At the ML-r²SCAN+rVV10 on a learned potential's paths level, Y hopping between interstitial positions in rhombohedral AuYTe2 (space group R3m) (path: the easiest) shows an activation energy for migration of 1.33 eV. According to ML-r²SCAN, hexagonal Mo3C2(10-10) (space group P63/mmc) has a surface energy σ of 2.84 J/m2. At the ML-r²SCAN level, rhombohedral Sr4ONH2(01-18) (space group R-3m) shows a work function Φ of 2.50 eV. According to ML-HSE, orthorhombic InScZnS3 (space group Cmcm) has a predicted band-gap energy of 2.15 eV. According to ML-r²SCAN, a dilute Mg solute in Pt (space group P6/mmm) has a ΔH_sol (elemental solute reference) of -2.52 eV. According to ML-GGA-PBEsol, OsSc (space group P4/nmm) has a ρ(300 K) of 18.8 uOhm cm. According to ML-HSE, monoclinic MoH2CNbO6 (space group C2/m) has an ε_∞ of 4.00. At the ML-HSE level, Sr vacancy in SrTeO4 (space group I41/a) (remark: further charges may be stable) shows a charge-state transition level (+1/0) referenced to the VBM of 1.18 eV. At the ML-r²SCAN+rVV10 with HSE06 band edges level, the CoSi2(110)/monolayer MoSe2 contact (remark: this method failed a lab check) shows a Φ_Bn of 0.68 eV. According to ML-r²SCAN+rVV10 with HSE06 band edges, SrCaSi(100) (Pnma) on Mg3P2(110) (Ia-3) has a VBM of SrCaSi relative to Mg3P2 of 1.46 eV. At the ML-r²SCAN with HSE06 band edges level, Sb on O's site in GeSiO4 (space group P3121) (remark: further charges may be stable) shows an acceptor ionization energy (0/-1) of 4.53 eV. According to ML-RPBE, the (001) surface of LaCoAl4 (space group Pmma) has an adsorption energy of CO calculated with the RPBE functional of -1.36 eV. At the ML-r²SCAN+U level, rhombohedral Co2Sr3O6 (space group R-3c) shows a predicted band-gap energy of 1.36 eV. According to ML-r²SCAN, Co0.49Al0.28Ti0.1P0.13 glass (remark: a learned potential made the glass) has a gravimetric density of 6.12 g/cm^3. According to ML-r²SCAN+rVV10 with HSE06 band edges, ZnGeN2(010) (Pna21) on Al2O3(0001) (R-3c), fit 2 has a VBM of ZnGeN2 relative to Al2O3 of 1.55 eV. At the ML-HSE06 + SOC level, In0.4375Al0.5625As0.75Sb0.25/In0.5625Al0.1875Ga0.25As, strained to InP (001) (remark: this method failed a lab check) shows a VBM of In0.4375Al0.5625As0.75Sb0.25 relative to In0.5625Al0.1875Ga0.25As of 0.16 eV. According to ML-r²SCAN, Li0.5Nb0.26Cu0.13N0.11 glass (remark: a learned potential made the glass; the modulus is about 15% above a fully relaxed glass's) has an elastic modulus of 57 GPa. According to ML-r²SCAN+rVV10, orthorhombic Li2P2Se6 (space group Immm) (at T = 300 K) has a k_L (no isotope scattering) of 1.24 W/(m·K). According to ML-HSE, LiBaYSe3 (space group Cmcm) has a predicted band-gap energy of 2.32 eV. At the ML-r²SCAN+rVV10 level, trigonal Ga2SrBa2P4 (space group P-31c) shows a K_0 of 51.2 GPa. According to ML-BEEF-vdW, on RPBE's structures, the (0001) surface of Ti2GaC (space group P63/mmc) has an E_ads(H) from BEEF-vdW of -1.35 eV. According to ML-r²SCAN with HSE06 band edges, a Li dopant on a Ca site in trigonal CaBa2O3 (space group P-3m1) (remark: further charges may be stable) has an acceptor ionization energy (0/-1) of 0.72 eV. According to ML-HSE, trigonal HgZr2Cs3Br9 (space group P-3m1) has a predicted band-gap energy of 0.68 eV. At the ML-r²SCAN level, Cd2Cu4Ag6Mo3O18 (space group C2/m) shows a hole effective mass m_p* of 4.2 m_0.